ML estimates for possibly hypothetical materials.

TaSi₂ on ZnS (001) by ML-r²SCAN → γ_int 1.51 J/m²
Cu₂AlBSe₄ (No. 82), substitutional Hf on the Cu site by ML-HSE (remark: further charges may be stable) → (0/1-) charge transition level above the VBM 1.97 eV
melt-quenched amorphous Si₂₂As₃₇Te₂₆Se₁₅ by ML-r2SCAN with HSE06's shift (remark: a learned potential made the glass; this method failed a lab check) → predicted E_Tauc 1.17 eV
Zn₂TiO₄ (No. 12) by ML-r2SCAN0 → static dielectric constant 39.5
AuCr₂HS₄ (No. 187) by ML-r2SCAN+D4 → predicted band-gap energy 1.48 eV
KZnGa₂P₃ (No. 40) by ML-r²SCAN → modulus of rigidity 33.9 GPa
Cmcm CaTi2O4(001) on P-3m1 TiS2(0001) by ML-r2SCAN+rVV10 with HSE06 band edges (remark: this method failed a lab check) → barrier height Φ_Bn 0.23 eV
ScNi₂ (110)/Sr₄P₂O (001) Schottky contact by ML-r2SCAN+rVV10 with HSE06 band edges (remark: this method failed a lab check) → barrier height Φ_Bn 0.28 eV